{"compound": "LaAg₂As₂", "space_group": "#109", "system": "La_Ag–Ag_La double antisite, charge: 0", "method": "ML-r2SCAN", "ΔE for site exchange of a nearby atom pair [eV]": 2.50}